Neural-network predictions

| Formula | Symmetry | Case | Theory | Result |
|---|---|---|---|---|
| (213) Rh₃Pt₄As₈Sn₆ surface | I4/mmm, #139 | - | ML-r²SCAN | E_ads(H) from r2SCAN -0.31 eV |
| LiMgFeCr2WO8 | C2/m | (001) surface | ML-RPBE | ΔE_ads(CO) at the RPBE level -1.20 eV |
| (0001) Mo₂N surface | P6₃/mmc, #194 | - | ML-BEEF-vdW, on RPBE's structures | H adsorption energy (BEEF-vdW) -0.56 eV |
| ReCo5Al4 | P4/mmm | (211) surface | ML-r²SCAN | E_ads(H) from r2SCAN -0.91 eV |
| (101̄2) CuTaScGdB₅ surface | P6₃/mmc, #194 | - | ML-RPBE | ΔE_ads(OH) at the RPBE level -1.87 eV |
| (111) Mg₂Ge surface | Fm3̄m, #225 | - | an ML model of the study of adsorption in HSE06+D4 (starting from r2SCAN's structures) | energy of adsorption of CH₃ from the D4-corrected HSE06 hybrid functional 1.27 eV |
| (111) Rh₆PtRuV₅ surface | Amm2, #38 | - | ML-RPBE | adsorption energy of atomic hydrogen at the GGA-RPBE level -0.66 eV |
| (310) RhFe₃Tl₃Ra₃O₁₂ surface | Cm, #8 | - | ML-r²SCAN | E_ads(H) from r2SCAN -1.51 eV |
| (31̄2̄1) Am₃S₈ surface | R3̄, #148 | - | ML-r²SCAN | OOH adsorption energy using the regularized-restored SCAN (r²SCAN) functional 3.73 eV |
| (112̄0) Co₁₂Ga₁₁Zn₄Nb surface | R3̄m, #166 | - | an ML model of the study of adsorption in HSE06+D4 (starting from r2SCAN's structures) | energy of adsorption of CO from the D4-corrected HSE06 hybrid functional -2.35 eV |
| (001) Ni₈La₅B₆C₇ surface | I4/mmm, #139 | - | an ML model of the study of adsorption in HSE06 (starting from r2SCAN's structures) | H adsorption energy (HSE06) -0.45 eV |
| (201̄) Al₂Te₅ surface | C2/m, #12 | - | ML-r²SCAN | NH₃ adsorption energy using the regularized-restored SCAN (r²SCAN) functional -0.58 eV |
| AlP | F-43m | (110) surface | ML-r²SCAN | E_ads(N) from r2SCAN 0.97 eV |
| (010) Tc₆Nb₃Sc₃C₈ surface | Amm2, #38 | - | ML-RPBE | adsorption energy of atomic sulfur at the GGA-RPBE level -2.39 eV |
| AuSe | R-3m | (0001) surface | ML-RPBE | ΔE_ads(OOH) at the RPBE level 4.68 eV |
| LaAgHgP2 | P3m1 | (11-20) surface | an ML model of the study of adsorption in HSE06 (starting from r2SCAN's structures) | S adsorption energy (HSE06) -0.82 eV |